Estimates only: a machine-learned model predicted what each named method would give, and no value below is a calculation or measurement. Some random noise has been added.

The ML-predicted DFT (r2SCAN) data give the film-substrate work of separation (including relaxation, with the impurity remaining on the surface where it is more stable) for the Li (110)/Ta2C (0001) interface with Cl at an areal density of 13.8 nm^-2 (remark: not checked against measurements) as 0.0 J/m^2.
In this work, the relaxed work of separation for a layer of Ba (110) on a substrate of VC (110) with Al at 1 monolayer coverage sandwiched between them (remark: not checked against measurements) at the ML-predicted DFT (r2SCAN) level is about 2.0 J/m^2.
As for Au (111) on TiN (110) with Cl impurities at 6.6e14 cm⁻² trapped beneath the film (remark: this method has passed no lab check, and failed one on pairs that react), the work of adhesion (energy per area to part the interface into relaxed surfaces, leaving the impurity where the energy is lower) with ML-predicted r2SCAN+rVV10 comes out at 0.3 J/m^2.
The predicted work of adhesion (energy per area to part the interface into relaxed surfaces, leaving the impurity where the energy is lower) for Mo (110) in contact with LaOCl (001) across an interface containing B at a coverage of 0.67 ML (remark: this method failed a lab check: a work of adhesion's change between two substrates), using ML-predicted r2SCAN+rVV10, is 0.59 J/m^2.
With ML-predicted r2SCAN+rVV10, the impurity-modified work of separation for an interface holding F at a dose of 1.3e15 cm^-2 between Bi (0001) and La2O3 (0001) (remark: this method failed a lab check: a work of adhesion's change between two substrates) is 1.4 J/m^2.
For Nb (110)/N-ended Ta2N (-12-11) with Cl at a coverage of 0.92 ML between film and substrate (remark: this method has passed no lab check, and failed one on pairs that react), ML-predicted r2SCAN+rVV10 gives the relaxed work of adhesion as 1.2 J/m^2.
Based on ML-predicted r2SCAN+rVV10, the relaxed film-substrate work of separation for Cr (110) bonded to baddeleyite-type HfO2 (111) with F at a coverage of 0.88 ML in between (remark: this method failed a lab check: a work of adhesion's change between two substrates) is estimated at 0.5 J/m^2.
The value we adopt for the ML-predicted r2SCAN+rVV10 film-substrate work of separation (including relaxation, with the impurity remaining on the surface where it is more stable) of Al-ended AlB2 (0001) covered first with 5.5e14 B atoms per square centimetre and then with Cd (0001) (remark: this method has passed no lab check, and failed one on pairs that react) is about 0.47 J/m^2.
The ML-predicted DFT (r2SCAN) value of the relaxed adhesion energy (work per area to split the interface, minimized over which surface keeps the impurity) for Zr-ended Zr2SnC (0001) covered first with H at 1.00 monolayer coverage and then with Tl (0001) (remark: not checked against measurements) is 0.2 J/m^2.
For a film of Pd (111) on MgAl2O4 (001) with F at an areal density of 12.3 nm^-2 at the interface (remark: not checked against measurements), the relaxed adhesion energy (work per area to split the interface, minimized over which surface keeps the impurity) expected from ML-predicted DFT (r2SCAN) is 0.8 J/m^2.
The ML-predicted r2SCAN+rVV10 number for the work of separation of Cr (110) on PbWO4 (101) with F at 4.7 atoms per nm² trapped beneath the film (remark: this method failed a lab check: a work of adhesion's change between two substrates) is 0.6 J/m^2.
Checked the ML-predicted DFT (r2SCAN) relaxed separation work for the Cu (001)/N-ended tungsten carbide-type TaN (0001) boundary decorated with B at a coverage of 0.12 ML (remark: not checked against measurements) and got about 1.94 J/m^2.
